ML estimates for possibly hypothetical materials (not calculations)

HfSe2I2(0 0 1) surface (C2/m) by ML-r2SCAN+rVV10 => VBM depth below vacuum 5.78 eV
AgZnGaSe3(0 1 0) surface (Cm) by ML-DFT (r2SCAN) => VBM depth below vacuum 5.76 eV
GaP (gallium phosphide) (Pbam), (2 0 1) facet by ML-r2SCAN+rVV10 => VBM depth below vacuum 5.47 eV
K3GaSe3(0 1 0) surface (P21/c) by ML-r2SCAN+rVV10 => VBM depth below vacuum 3.95 eV
LaSeF (lanthanum fluoride selenide) (P63/mmc), (10-10) facet by ML-DFT (r2SCAN) => VBM depth below vacuum 5.30 eV
Na2Ba3Sr3Mg2B6Sb12(01-12) surface (R-3m) by ML-DFT (r2SCAN) => VBM depth below vacuum 3.95 eV
Ag8Al8OS15(0 0 1) surface (C2) by ML-r2SCAN+U => VBM depth below vacuum 5.88 eV
Bi2WO6 (bismuth tungstate) (Cmce), (1 3 0) facet by ML-DFT (r2SCAN) => VBM depth below vacuum 6.71 eV
ScHBr2 (Immm), (150) surface by ML-DFT (r2SCAN) => VBM depth below vacuum 6.93 eV
ZnAlPSe(0 1 0) surface (Pca21) by ML-r2SCAN+rVV10 => VBM depth below vacuum 5.82 eV
Li4TiO4 (lithium orthotitanate) (Cmcm), (1 3 0) facet by ML-DFT (r2SCAN) => VBM depth below vacuum 5.50 eV
KBa4B3N6(2 1 1) surface (Im-3m) by ML-DFT (r2SCAN) => VBM depth below vacuum 2.28 eV
Ba6Sc2Ga4O15 (P2/c), (001) surface by ML-DFT (r2SCAN) => VBM depth below vacuum 4.81 eV
Sb2TeAs2S(0 0 1) surface (I222) by ML-DFT (r2SCAN) => VBM depth below vacuum 4.97 eV
LiIn2PS2(0 0 1) surface (I-4m2) by ML-r2SCAN+rVV10 => VBM depth below vacuum 4.89 eV
Ca2AlSbO6 (R-3), (14-50) surface by ML-DFT (r2SCAN) => VBM depth below vacuum 6.02 eV